These calculated values have been blurred a little, so none is exact

monoclinic HfO2 [P21/c], substitutional Sn on the Hf sublattice next to a F interstitial by approximate HSE06 (remark: Sn_Hf–F_i can rearrange into a lower defect; F_i can rearrange into a lower defect) → binding energy (positive if they attract) (Fermi level at mid-gap) -0.14 eV
theta-Al2O3, first-neighbour pair formed by N substituting for O and the Mg-on-Al substitution by approximate HSE06 → pair binding energy at total charge -2 -0.82 eV